Estimated by a model fitted to DFT

V3Si(100) on a Rb2CaH4(001) substrate
functional: ML-r2SCAN+rVV10
remark: this method failed a lab check: work of separation
W_sep: 1.14 J m-2